1. MgInBiTe2Pd7 (I4/mmm): ML-DFT (r2SCAN) rms electron group velocity at E_F 5.84 ×10⁵ m/s